A machine-learned model estimated all of the following values to approximate the stated functional; they are not calculations or measurements. Some random noise has been added.

If estimated HSE06 is used for Br on As's site next to interstitial Ta in zinc-blende GaAs (F-43m), the resulting pairing energy (neutral pair from neutral constituents, energy cost of separating the pair) is 0.3 eV.
Based on estimated HSE06, the binding energy (positive if they attract) (between neutral defects) for a H–Ta defect pair (H_Ge–Ta_i) in zincblende Si0.5Ge0.5 (an ordered alloy) is estimated at 2.76 eV.
System: the defect in Si made by adding interstitial platinum to a vacancy with two C on neighbouring lattice sites; functional: estimated HSE06; sequential binding energy (energy with which the preformed neutral cluster holds one further neutral interstitial): 3.9 eV.
Based on estimated HSE06, the Eb (positive means attraction) for neutral pair from neutral constituents for N on Ge's site next to interstitial Pd in zinc-blende SiGe (F-43m, an ordered alloy) is estimated at 1.41 eV.
Next is vanadium at an interstitial site bound to a cluster of four Te substituted next to a vacancy in Si (silicon) (remark: all defects neutral), where estimated HSE06 puts the interstitial trapping energy at about 0.7 eV.
Result for substitutional Be paired with substitutional Se in diamond-cubic germanium (Fd3̄m), estimated HSE06 level, binding energy (positive if they attract) (between neutral defects): 1.9 eV.
[estimated HSE06] The binding energy (positive if they attract) (between neutral defects) for a Hf–Co defect pair (Hf_{i}–Co_{i}) in alpha-gallium(III) nitride is 2.1 eV.
Using estimated HSE06, we find that the binding energy E_b (neutral pair from neutral constituents, > 0 is attractive) for C on O's site next to Cu on Zn's site in wurtzite ZnO (P63mc) is about 1.2 eV.
For the ErAu/silicon(111) interface with interstitial tantalum (remark: an idealized interface), the dopant segregation energy (best interface site relative to the semiconductor interior, negative if the interface is preferred) at the estimated r²SCAN level of theory is -1.66 eV.
For reference, the estimated r²SCAN+rVV10 interfacial work of separation (both surfaces relaxed, impurity retained by the one that binds it more strongly) for an overlayer of molybdenum(110) on dinickel silicide (100) with 1.3e15 atoms/cm² of magnesium at the buried interface (remark: this method has passed no lab check, and failed one on pairs that react) is 2.98 J/m2.
With exchange and correlation described by estimated r²SCAN, the interfacial dopant segregation energy for chlorine at an interstitial site at the germanium(001) face beneath a layer of NbPd₃ (remark: an idealized interface) is -2.2 eV.
Entry for the amorphous TiZrO₄/germanium(001) interface with one cobalt atom in an interstitial position (remark: an idealized interface; a learned potential made the glass): estimated r²SCAN interfacial segregation energy (energy at the preferred interface site, taking the semiconductor interior as zero) = -1.1 eV.
